orthorhombic Mg₃Se₂O in Cmc2₁, #36 by ML-HSE06+D3 -> estimated smallest direct gap 3.60 eV
cubic La₃BiS₃ in P2₁3, #198 by ML-r2SCAN+rVV10 -> estimated smallest direct gap 1.13 eV
tetragonal Ba₃Er₂O₅Br₂ in I4/mmm, #139 by ML-HSE06 (remark: 4f levels left out) -> estimated smallest direct gap 5.13 eV
monoclinic Be₃SeTe₂ in Cc, #9 by ML-HSE06 -> estimated smallest direct gap 3.27 eV
trigonal KBa₂FeSi₂O₈ in P3̄m1, #164 by ML-r2SCAN+U -> estimated smallest direct gap 2.56 eV
monoclinic Hg₂BrCl₄ in C2/m, #12 by ML-HSE06 -> estimated smallest direct gap 3.02 eV
orthorhombic Sc₃InSe₆ in Pna2₁, #33 by ML-HSE06 -> estimated smallest direct gap 2.07 eV
Na2MnTeP15 in Pmmn by ML-r²SCAN -> estimated smallest direct gap 0.83 eV